formula	space group	functional	elastic modulus [GPa]
Bi8Sc7Ir(BS3)16	R-3	ML-r2SCAN meta-GGA	63
Sr4Ag3Al	Pmm2	ML-r2SCAN meta-GGA	32.2